# A fitted model's guesses (not simulated directly)

ML-DFT-r2SCAN run on Bi1 O7 Pu1 Ti2 (I4cm), absolute temperature 300 K finished: isotopically pure lattice thermal conductivity = 2.81 W/(m K)
ML-DFT-r2SCAN run on Cs6 Gd4 Ge11 O37 Pb3 (Pc) finished: mean lattice thermal conductivity with one isotope of each element at 300 K by the Boltzmann equation in r2SCAN = 0.99 W/(m K)
ML-r2SCAN+U+rVV10 run on In2CrSnF8 (P-1), at 300 K finished: isotopically pure lattice thermal conductivity = 1.11 W/(m K)
ML-DFT-r2SCAN run on Ba3Nb2MoS4O7 (Cc), at 300 K finished: isotopically pure lattice thermal conductivity = 1.61 W/(m K)
ML-DFT-r2SCAN run on Cd1 Ni2 S4 Zn1 (I-42m) finished: mean lattice thermal conductivity with one isotope of each element at 300 K by the Boltzmann equation in r2SCAN = 10.3 W/(m K)
ML-DFT-r2SCAN run on Ag2 Cr2 O6 Te1 (C2/m), absolute temperature 300 K finished: isotopically pure lattice thermal conductivity = 13.3 W/(m K)
ML-DFT-r2SCAN run on Ba1 O14 P4 Sc2 (P-1), absolute temperature 300 K finished: isotopically pure lattice thermal conductivity = 2.26 W/(m K)
ML-r2SCAN+rVV10 run on Bi1 Ca1 S4 Si1 (P4/nnc), absolute temperature 300 K finished: isotopically pure lattice thermal conductivity = 1.89 W/(m K)
ML-r2SCAN+rVV10 run on Ga1 N3 Sc2 (Pnma), absolute temperature 300 K finished: isotopically pure lattice thermal conductivity = 11.4 W/(m K)
ML-DFT-r2SCAN run on Co1 K1 O2 (P63/mmc) finished: mean lattice thermal conductivity with one isotope of each element at 300 K by the Boltzmann equation in r2SCAN = 35 W/(m K)
ML-DFT-r2SCAN run on SmBePO (P4/nmm) finished: mean lattice thermal conductivity with one isotope of each element at 300 K by the Boltzmann equation in r2SCAN = 13.5 W/(m K)
ML-r2SCAN+rVV10 run on Ga1 N6 P3 (P43212), absolute temperature 300 K finished: isotopically pure lattice thermal conductivity = 17.7 W/(m K)
ML-r2SCAN+rVV10 run on O1 S2 Sc2 (R-3m) finished: mean lattice thermal conductivity with one isotope of each element at 300 K by the Boltzmann equation in r2SCAN = 11.7 W/(m K)
ML-DFT-r2SCAN run on Ag1 B2 K1 La1 Na1 O6 (P21/c), temperature: 300 finished: mean lattice thermal conductivity with one isotope of each element at 300 K by the Boltzmann equation in r2SCAN = 1.01 W/(m K)
ML-r2SCAN+rVV10 run on KYSe2 (R-3m), at 300 K finished: isotopically pure lattice thermal conductivity = 4.9 W/(m K)
ML-DFT-r2SCAN run on Cu1 Ga3 O6 (Pc) finished: mean lattice thermal conductivity with one isotope of each element at 300 K by the Boltzmann equation in r2SCAN = 9.4 W/(m K)
ML-DFT-r2SCAN run on Li2Mg2GaAlN4 (P21), at 300 K finished: isotopically pure lattice thermal conductivity = 18.2 W/(m K)
ML-DFT-r2SCAN run on Ca2Pu2Si5Br3N9 (P21/c), temperature: 300 finished: mean lattice thermal conductivity with one isotope of each element at 300 K by the Boltzmann equation in r2SCAN = 2.02 W/(m K)
ML-DFT-r2SCAN run on Ca2 Na4 P4 Si1 (Cc), temperature: 300 finished: mean lattice thermal conductivity with one isotope of each element at 300 K by the Boltzmann equation in r2SCAN = 1.35 W/(m K)
ML-r2SCAN+rVV10 run on Al2 P1 Sb1 Si1 Sn1 (R3m), temperature: 300 finished: mean lattice thermal conductivity with one isotope of each element at 300 K by the Boltzmann equation in r2SCAN = 29.9 W/(m K)
ML-r2SCAN+rVV10 run on Rb6NaLi2As3 (P21/c), at 300 K finished: isotopically pure lattice thermal conductivity = 0.51 W/(m K)
ML-r2SCAN+rVV10 run on Bi7 Te10 (R32) finished: mean lattice thermal conductivity with one isotope of each element at 300 K by the Boltzmann equation in r2SCAN = 0.63 W/(m K)
ML-DFT-r2SCAN run on O4 Pb1 Ti1 (Pca21), absolute temperature 300 K finished: isotopically pure lattice thermal conductivity = 4.4 W/(m K)
ML-DFT-r2SCAN run on ordered LiI0.2Cl0.8 (R-3m), temperature: 300 finished: mean lattice thermal conductivity with one isotope of each element at 300 K by the Boltzmann equation in r2SCAN = 1.49 W/(m K)